Estimated by a model fitted to DFT

With estimated DFT-HSE06, we obtain for Sc on Al's site next to Si on Al's site in α-Al2O3 in R-3c a binding energy (energy cost of separating the pair) for neutral defects of 0.6 eV.